Machine-learning estimates, not calculations

crystal  symmetry  system  method  remark  result
polar orthorhombic HfO2  -  Al on Hf's site next to interstitial O  estimated HSE06  -  charge-conserving binding energy for Al_Hf(0) + O_i(+2) → Al_Hf–O_i(+2) 1.23 eV
rock-salt MgO  -  complex of the Sb-on-Mg substitution and a single La atom replacing Mg at nearest-neighbour separation  ML-HSE06  shallow levels aren't counted  energy of the +3/+2 transition above the valence band top 2.48 eV
zinc-blende GaAs  F-43m  substitutional Be on the Ga sublattice paired with a Ti_Ga substitution  ML-HSE06  -  binding energy of the complex formed via Be_Ga(-1) + Ti_Ga(+1) → Be_Ga–Ti_Ga(0) 0.28 eV
2H-WS2  P63/mmc  complex of Sc on the W site and substitutional Se on the S sublattice  estimated HSE06  -  binding energy with pair and constituents neutral 0.01 eV
α-quartz SiO2  -  F_i-Na_i complex  surrogate HSE06  -  neutral binding energy 6.76 eV
bixbyite Y2O3  -  1NN complex of Si substituting for Y with Sc occupying one Y site  ML-estimated HSE06  -  binding energy (attraction positive) for Sc_Y(0) + Si_Y(-1) → Sc_Y–Si_Y(-1) 0.2 eV
BeO  P63mc  As_Be + V_Be complex [-1], wurtzite  ML-predicted r2SCAN  -  migration barrier 2.35 eV
hafnon (HfSiO4)  -  Sn on the Hf site beside a N_O substitution  surrogate HSE06  -  binding energy (positive if they attract) (Fermi level at the conduction band's bottom) -0.7 eV
B4 ZnO  -  Ti substituting for Zn as a nearest neighbour of Cu occupying one Zn site  ML-estimated HSE06  -  binding energy for E_F pinned at the conduction band's bottom 0.6 eV
CuAu-I ordered InGaAs2  P-4m2  nearest-neighbour pair of Ag on the In sublattice and Zn occupying one Ga site, an ordered alloy  ML-estimated HSE06  -  complex binding energy with E_F at the conduction band's bottom -0.47 eV
ZnTe  F-43m  diffusing H interstitials with charge +1, zinc-blende  surrogate HSE06  -  kinetic barrier to long-range diffusion 0.57 eV
h-BN  -  Ca on B's site next to Cd on B's site  ML-HSE06  shallow levels aren't counted  transition level for 0/-1 relative to the VBM 2.27 eV
ceria (CeO2)  -  O monovacancy immediately neighbouring the Cd-on-Ce substitution  estimated HSE06  shallow levels aren't counted  distance of the +1/0 level below the conduction band 2.77 eV
bixbyite In2O3  -  Ta_int^+4  ML-estimated r2SCAN  -  migration enthalpy 1.73 eV
wurtzite GaN  -  first-neighbour pair formed by a single As atom replacing N and the O_i defect  ML-HSE06  shallow levels aren't counted  transition level above valence band (+2/+1) 0.79 eV
Si  -  interstitial Co atom in the +2 charge state, diamond-cubic  surrogate HSE06  -  migration barrier 0.73 eV
2H-MoS2  P63/mmc  F_S-Se_S complex  surrogate HSE06  -  pair binding energy for a Fermi level at the conduction band's bottom 0.11 eV
rhombohedral LaAlO3  -  nearest-neighbor pair of a missing Al atom and a Ti_La substitution  surrogate HSE06  -  energy gain upon Ti_La(0) + v_Al(-3) → Ti_La–v_Al(-3) 0.4 eV
4H-SiC  P63mc  Ga_Si substitution paired with a strontium atom occupying a silicon site  estimated HSE06  -  binding energy for Ga_Si(0) + Sr_Si(+1) → Ga_Si–Sr_Si(+1) 0.72 eV
alpha-CaF2  -  Sc_Ca-Si_F complex  ML-estimated HSE06  -  reaction energy gain for Sc_Ca(+1) + Si_F(+1) → Sc_Ca–Si_F(+2) 0.52 eV
zinc-blende AlAs  -  one H atom in an interstitial position next to one F atom in place of a host As atom  ML-HSE06  shallow levels aren't counted  ε(0/-1) − E_V 1.54 eV
α-Al2O3  -  1NN complex of As on the Al sublattice with substitutional Cd on the Al site  ML-predicted HSE06  shallow levels aren't counted  location of ε(+1/-1) above the valence band edge 4.3 eV
sinoite (Si2N2O)  -  Ga-on-N substitution in the first coordination shell of an interstitial Ni atom  estimated HSE06  shallow levels aren't counted  ε(0/-1) above the valence band maximum 4.14 eV
hexagonal La2O3  -  C_i interstitial paired with a La atom at an interstitial site  estimated HSE06  -  binding energy with the Fermi level at the conduction band's bottom 0.91 eV
β-Ga2O3  C2/m  Ti on Ga's site next to interstitial Ga  ML-estimated HSE06  shallow levels aren't counted  +4/+3 thermodynamic level (from VBM) 2.2 eV
Ge  Fd-3m  interstitial F atoms carrying total charge +1, diamond-cubic  estimated r2SCAN  -  migration enthalpy 1.34 eV
monoclinic ZrO2  -  nearest-neighbor pair of Mg on the Zr site and Ca at a Zr site  ML-estimated HSE06  -  binding energy evaluated at the conduction band's bottom -0.58 eV
wurtzite AlN  -  nearest-neighbour pair of the Al monovacancy and Fe on the Al sublattice  ML-HSE06  -  binding energy of the complex formed via Fe_Al(0) + v_Al(-3) → Fe_Al–v_Al(-3) 0.36 eV
zircon, ZrSiO4  -  Pd_i [+3]  estimated r2SCAN  -  activation energy for migration 0.81 eV
rutile SnO2  P42/mnm  Ca occupying one Sn site as a nearest neighbour of Ta at a site normally held by Sn  ML-HSE06  -  binding energy (positive if they attract) (Ca_Sn(-2) + Ta_Sn(+1) → Ca_Sn–Ta_Sn(-1)) 1.3 eV
TiO2  -  Si_O-V_O pair [0], anatase  estimated HSE06  -  migration barrier 2.31 eV
Hf0.5Zr0.5O2 in hafnia's polar orthorhombic form, with Hf and Zr in alternate (001) planes  -  Mg atom occupying a Hf site paired with a Na_Hf substitution  ML-estimated HSE06  -  energy lowering upon pairing, Mg_Hf(0) + Na_Hf(0) → Mg_Hf–Na_Hf(0) 1.47 eV